Machine-learning estimates, not calculations

Ta(110) on top of Pd2Si(0001) / ML-predicted r2SCAN+rVV10 (remark: this method has passed no lab check, and failed one on pairs that react) / interfacial work of separation: 4.08 J/m^2
NiB(010) (Cmcm)/ZnAl2O4(100) (Fd-3m) / ML-predicted r2SCAN+rVV10 (remark: this method failed a lab check: work of separation) / interfacial work of separation: 1.17 J/m^2
YH2(111) (Fm-3m)/TiRe(111) (Pm-3m) / ML-predicted r2SCAN+rVV10 / interfacial work of separation: 2.66 J/m^2
P-3m1 Co2AlSi2(11-20) on Fm-3m Pt(111) / ML-predicted r2SCAN+rVV10 / interfacial work of separation: 4.25 J/m^2
Ba5Ta4O15(0001) (P-3m1)/K3P(10-10) (P63/mmc) / ML-predicted r2SCAN+rVV10 / interfacial work of separation: 1 J/m^2